Within ML-r²SCAN+rVV10, a pair of Al_Sb and Sb_Al antisite defects in aluminum antimonide [P6_3mc] (charge: 0) is found to have a site-exchange energy for two neighboring atoms of 2.7 eV.

A pair of Cd_Hg and Hg_Cd antisite defects in Hg2CdTe3 [Cc] (charge: 0) was studied in ML-r²SCAN+rVV10, where its site-exchange energy for two neighboring atoms equals 0.0 eV.

A pair of Mg_Rb and Rb_Mg antisite defects in rubidium magnesium hydride [Pnma] (charge: 0) was studied in ML-r2SCAN, where its site-exchange energy for two neighboring atoms equals 2.9 eV.

A pair of Se_Ni and Ni_Se antisite defects in Ni6Se [P-1] (charge: 0) was studied in ML-r2SCAN, where its site-exchange energy for two neighboring atoms equals 2.1 eV.